Surrogate-model predictions

| Formula | System | Functional | Result |
|---|---|---|---|
| rutile SnO2 | Al-on-Sn substitution with Te on the O sublattice as its nearest neighbour | surrogate HSE06 | charge-neutral pair binding energy 1.68 eV |
| wurtzite GaN | Cl at a site normally held by N with the Ga interstitial as its nearest neighbour | estimated HSE06 | charge-conserving binding energy for Cl_N(+2) + Ga_i(+3) → Cl_N–Ga_i(+5) -2.38 eV |
| cubic ZnSe | one Ba atom in place of a host Zn atom paired with Al on the Zn sublattice at nearest-neighbour distance | ML-HSE06 | binding energy, neutral complex from neutral partners 0.15 eV |
| zinc-blende GaAs | As on Ga's site next to interstitial Na | estimated HSE06 | charge-conserving binding energy for As_Ga(+1) + Na_i(+1) → As_Ga–Na_i(+2) -0.27 eV |